Surrogate-model predictions

3C-SiC (space group F-43m, #216), diffusion of silicon-site titanium via silicon vacancies, charge state +1 by estimated r²SCAN -> migration barrier 5.81 eV